In place of calculations or measurements, all entries below give a machine-learned model's estimate of what the named method would yield. Some random noise has been added.

Within the ML-predicted r2SCAN approximation, the interfacial work of separation for the Ce(111)/α-MoB-type MoB(110) stack with 1.1e15 O atoms per square centimetre between the layers (remark: not checked against measurements) takes the value 1.5 J/m².
Density functional theory with ML-predicted r2SCAN puts the interfacial segregation energy for the ScSi (CrB type)/Si(111) interface with the Fe interstitial (remark: an idealized interface) at about -1.80 eV.
We report the ML-predicted r2SCAN energy of segregation (dopant at the optimal interface site minus dopant in the semiconductor) for a substitutional C atom where Zr3Si2 (U3Si2 type) meets Ge(110) (remark: an idealized interface) as -1.19 eV.
We report the ML-predicted r2SCAN minimum segregation energy (interface minus semiconductor interior, at the most favourable site) for the C_Si substitutional defect at the plane of contact between Y (hcp) and SiGe(001) (remark: an idealized interface) as -0.3 eV.
According to ML-predicted HSE06, the neutral complex binding energy for Sb substituting for Ga and a single Te atom replacing N side by side in GaN equals -0.6 eV.
Checked the ML-predicted r2SCAN work of separation (relaxed, with the impurity staying on whichever surface gives the lower energy) for Ir(001) on LiYF4(112) (scheelite structure) with F at a coverage of 1/2 ML between them (remark: not checked against measurements) and got 0.7 J/m2.
If you need the best-site segregation energy (interface minus semiconductor interior) for a substitutional Bi atom at an interface site in the HfGe2 (C49)/Si(001) stack (remark: an idealized interface), ML-predicted r2SCAN gives about -0.93 eV.
Q: What is the ML-predicted HSE06 neutral complex binding energy for a single Zr interstitial next to one Co atom in an interstitial position in Y2O3 (Ia-3)? A: 2.12 eV.
If ML-predicted r2SCAN is used for Cu3Au(111)/Al-ended Ti2AlN(0001) (211 MAX structure) with 5.0 atoms/nm² of O between film and substrate (remark: not checked against measurements), the resulting work of separation (relaxed, with the impurity staying on whichever surface gives the lower energy) is 2.0 J/m².
ML-predicted r2SCAN segregation energy per atom (most stable interface position minus a position inside the semiconductor) for P on a host lattice site at the Ge(001) face beneath a layer of Ti (hcp) (remark: an idealized interface): -2.90 eV.
For the binding energy of germanium containing a single Ag interstitial and interstitial Ag as nearest neighbours (remark: all defects neutral), ML-predicted HSE06 yields 0.7 eV.
